Surrogate-model predictions

{"compound": "bismuth oxychloride (001)/Ba₃GeO(010) interface", "method": "surrogate r²SCAN+rVV10", "work of separation (WoS) [J/m2]": 0.7}
{"compound": "PdCu₃(100)/vanadium monoboride (010) interface", "method": "surrogate r²SCAN+rVV10", "work of separation (WoS) [J/m2]": 4}
{"compound": "Sc₅Si₃(0001)/niobium(111) interface", "method": "surrogate r²SCAN+rVV10", "work of separation (WoS) [J/m2]": 3.7}
{"compound": "Sc₄C₃(100)/scandium nitride (100) interface", "method": "surrogate r²SCAN+rVV10", "work of separation (WoS) [J/m2]": 1.9}
{"compound": "vanadium(110) on a tugarinovite-type molybdenum dioxide (−101) substrate", "method": "surrogate r²SCAN+rVV10", "remark": "this method has passed no lab check, and failed one on pairs that react", "interfacial cleavage energy [J/m2]": 4.6}
{"compound": "antimony(01-15)/ditungsten carbide (010) interface", "method": "surrogate r²SCAN+rVV10", "work of separation (WoS) [J/m2]": 2.5}
{"compound": "Hf₅Al₃N(10-10)/β-Co(110) interface", "method": "surrogate r²SCAN+rVV10", "work of separation (WoS) [J/m2]": 4.2}
{"compound": "Ta₅B₆(010)/lead selenide (110) interface", "method": "surrogate r²SCAN+rVV10", "remark": "this method failed a lab check: work of separation", "work of separation (WoS) [J/m2]": 1.5}